# Approximate values from a learned model for real and hypothetical materials (not simulated directly)

Crystal	Symmetry	System	Theory	Remark	Result
orthorhombic SbOF (antimony(III) oxide fluoride)	Pnma, #62	substitutional N impurity at the O site (NO), defect formation energy minimized over growth conditions	ML-r²SCAN+rVV10 with HSE06 band edges	further charges may be stable	formation energy with the Fermi level at midgap 2.1 eV
Ag2Al2Se3S	C2	Al on Se's site, in the growth that favours it most	ML-r²SCAN+rVV10 with HSE06 band edges	further charges may be stable	formation energy with the Fermi level at midgap 4.4 eV
orthorhombic Y9Sc3BAs3Se24	Pbcm, #57	Sc-site vacancy (VSc)	an ML model of the study of a defect (r²SCAN+rVV10, against HSE06's band edges, with one trapped carrier's self-interaction removed)	further charges may be stable	energy of formation of the defect with the Fermi energy at the gap centre, in the growth limit that favours it 1.2 eV
tetragonal Zr3TiO8	I-42m, #121	substitutional N impurity at the O site (NO), defect formation energy minimized over growth conditions	ML-r²SCAN with HSE06 band edges	further charges may be stable	formation energy with the Fermi level at midgap 1.7 eV